A fitted model's guesses for known or invented materials (not first-principles results).

* C₇H₅NO₄ (space group P1̄): ML-r2SCAN+rVV10 electron band mass 6 mₑ